Learned estimates of DFT results for known or invented materials (not simulated directly).

Task: estimate the ML-r2SCAN+rVV10 result for La2Ra2O2Se3 (space group C2/m) (T = 300 K).
Answer: frequency ω at which the normalized cumulative κ_L reaches 50% 39.5 cm^-1

Task: estimate the ML-DFT (r2SCAN) result for Ti2Mg2HfSrN6 (space group P-1) (T = 300 K).
Answer: frequency ω at which the normalized cumulative κ_L reaches 50% 63.2 cm^-1

Task: estimate the ML-r2SCAN+rVV10 result for Ca3Cu2O4Cl2 (space group I4/mmm) (at 300 K).
Answer: frequency ω at which the normalized cumulative κ_L reaches 50% 109 cm^-1

Task: estimate the ML-r2SCAN+U result for MoTiLiO4 (space group P4122) (T = 300 K).
Answer: frequency ω at which the normalized cumulative κ_L reaches 50% 62.6 cm^-1

Task: estimate the ML-DFT (r2SCAN) result for Ac4K5Si4O16F (space group I-4) (T = 300 K).
Answer: frequency ω at which the normalized cumulative κ_L reaches 50% 41.0 cm^-1

Q: What does ML-DFT (r2SCAN) give for Hf4Au3Na2K3O12 (space group C2/m) (T = 300 K)?
A: The frequency ω at which the normalized cumulative κ_L reaches 50% is 46.5 cm^-1.

Q: What does ML-DFT (r2SCAN) give for GaPr3B5P3O19 (space group P63/m) (T = 300 K)?
A: The frequency ω at which the normalized cumulative κ_L reaches 50% is 54.3 cm^-1.

Q: What does ML-r2SCAN+rVV10 give for ordered Ba0.75Ca0.25Cl2 (space group P4bm) (T = 300 K)?
A: The frequency ω at which the normalized cumulative κ_L reaches 50% is 32.7 cm^-1.